* Na₂Cu₃(PtO₃)₄·4H₂O (space group P2₁/c, No. 14): ML-r2SCAN meta-GGA hole eff. mass 8.7 m0
* LiMg₂InS₄ (space group Cm, No. 8): ML-r2SCAN meta-GGA hole eff. mass 1.47 m0
* InRe16Hg7Se33S (space group P42/m): ML-HSE06 with spin-orbit coupling where it matters, averaged at 300 K, over all directions ⟨mh*⟩ (HSE06) 2.11 m0
* C₆H₆F₄N₂I₃ (space group P2₁, No. 4): ML-r²SCAN+rVV10 hole eff. mass 4.5 m0